All values below are estimates from a machine-learned model of what the named method would give, not calculations or measurements. Some random noise has been added.

The ML-HSE06 value of the binding energy (cost of moving the two defects far apart, all species neutral) for Cl substituting for S with Mo at an interstitial site as its nearest neighbour in MoS2 (P63/mmc) is 0.0 eV.
Note that the ML-HSE06 interstitial-to-cluster binding energy for a vacant site bordered by two B in substitutional positions in germanium after capturing an interstitial vanadium atom (remark: all defects neutral) is about 5.0 eV.
In the ML-HSE06 description of Al at an interstitial site attached to the AsV complex in germanium (remark: all defects neutral), the incremental interstitial binding energy is 5.49 eV.
Our ML-HSE06 estimate of the binding energy (cost of moving the two defects far apart, all species neutral) for Cl occupying one O site directly beside a single O vacancy in rutile SnO2 is -0.2 eV.
The entry for an extra Ag atom between lattice sites immediately neighbouring Se on the O sublattice in ZnO records the ML-HSE06 binding energy (energy released when two neutral defects form a neutral pair) as 0.1 eV.
The ML-HSE06 functional places the binding energy (drop in energy from two distant neutral defects to one neutral pair) for the nearest-neighbour configuration of substitutional As on the N site and the La_B substitutional defect in bulk hexagonal BN at 1.2 eV.
For the Au(111)/RuO2(100) (rutile structure) junction incorporating Cr at a dose of 3.1e14 cm^-2 (remark: not checked against measurements), we find the ML-r2SCAN interfacial work of separation (both surfaces relaxed, impurity retained by the one that binds it more strongly) to be 0.36 J/m2.
The minimum segregation energy (interface minus semiconductor interior, at the most favourable site) obtained with ML-r2SCAN for an extra Sc atom between lattice sites at the boundary between Si(111) and a film of Mg (remark: an idealized interface) is -0.6 eV.
Note that the ML-HSE06 pairwise binding energy for a single Zn interstitial immediately neighbouring an extra Cu atom between lattice sites in Ge (remark: all defects neutral) is about 0.64 eV.
ML-r2SCAN puts the interface segregation energy (referenced to the dopant inside the semiconductor, negative if the best interface site attracts it) for an extra C atom between lattice sites placed at the amorphous Dy0.6Hf0.4O1.7-on-SiGe3(001) interface (remark: an idealized interface; a learned potential made the glass) at -1.44 eV.
[ML-HSE06] The neutral-state binding energy for the nearest-neighbour pair of the B interstitial and interstitial Cr in BN (P63/mmc) is 2.72 eV.
In this work, the separation energy per unit area (after relaxation, impurity kept on the side that minimizes the energy) for a layer of CuPd(110) on a substrate of delafossite-type PdCoO2(01-12) with a sheet density of 1.2e15 B atoms per cm² sandwiched between them (remark: this method has passed no lab check, and failed one on pairs that react) at the ML-r2SCAN+rVV10 level is 2.64 J/m².
For the total complex binding energy (summed formation energies of the neutral constituents minus that of the neutral cluster) of a complex of one vacancy and one Bi and one Mg on adjoining lattice sites in Si, ML-HSE06 yields 4.5 eV.
Entry for the alpha-FeSi2/Si(001) heterointerface hosting P at a site normally held by Si (remark: an idealized interface): ML-r2SCAN energy of segregation (dopant at the optimal interface site minus dopant in the semiconductor) = -0.7 eV.
